This document contains no calculations or measurements, only machine-learned estimates of what each named method would give. Some random noise has been added.

Question: For a substitutional Sr atom adjacent to the Zn_i defect in Ge (Fd-3m), what is the pair binding energy (energy of the isolated neutral defects minus that of the neutral pair) in ML-estimated HSE06? Answer: about 3.0 eV.
Evaluating the binding energy (separated minus paired, all defects neutral) for Cu substituting for Si and the Fe_i defect side by side in SiGe, ordered as zinc blende (the real alloy is random) with ML-estimated HSE06 gives 2.1 eV.
Next is the complex formed when one Cr atom in an interstitial position joins a vacancy decorated with one Ga on adjacent substitutional sites in Ge, where ML-estimated HSE06 puts the sequential binding energy (energy with which the preformed neutral cluster holds one further neutral interstitial) at 3.0 eV.
With ML-estimated HSE06, the pairwise binding energy for one Ni atom in an interstitial position and C on a host lattice site in adjacent positions in the germanium lattice (remark: all defects neutral) is about 0.0 eV.
Note on an interstitial Mn atom attached to the Se4V complex in silicon (remark: all defects neutral): binding energy of the added interstitial with ML-estimated HSE06 is about 0.2 eV.
The ML-estimated HSE06 capture energy (drop in energy on adding one neutral interstitial to the neutral cluster) for interstitial Pt added to the TeV cluster in silicon is 4.4 eV.
In the ML-estimated HSE06 description of Ni occupying one Ge site and Hf substituting for Si in adjacent positions in the SiGe, ordered as zinc blende (the real alloy is random) lattice, the pairing energy (isolated neutral defects minus neutral pair, positive if bound) is 1.8 eV.
ML-estimated HSE06 puts the cumulative binding energy for the MgGa3V cluster in Ge (remark: all defects neutral) at about 3.14 eV.
Q: What is the ML-estimated HSE06 binding energy (cost of moving the two defects far apart, all species neutral) for a complex of substitutional Se on the Ge site and an interstitial Ni atom at nearest-neighbour separation in SiGe, ordered as zinc blende (the real alloy is random)? A: 0.5 eV.
ML-estimated HSE06 | one Au atom in an interstitial position attached to a complex of one vacancy and two C on adjoining lattice sites in Si | capture energy (drop in energy on adding one neutral interstitial to the neutral cluster) | 5.11 eV
The ML-estimated HSE06 prediction for the neutral-pair binding energy (positive when the pair is more stable than its separate neutral parts) of an interstitial Al atom adjacent to Be occupying one Ge site in SiGe is about 2.2 eV.
For a vacancy left by a missing Si atom in SiGe (F-43m) after capturing a single Zn interstitial, ML-estimated HSE06 gives the binding energy (neutral pair relative to its separate neutral parts, positive if bound) as about 4.31 eV.
We report the ML-estimated HSE06 pairwise binding energy for a single Sb atom replacing Si with the O-on-Si substitution as its nearest neighbour in SiGe, ordered as zinc blende (the real alloy is random) (remark: all defects neutral) as 0.5 eV.
The predicted full dissociation energy (cost of separating the cluster into a vacancy and individual dopants, all neutral) for a vacancy with two Ga and one C on neighbouring lattice sites in germanium, using ML-estimated HSE06, is 1.2 eV.
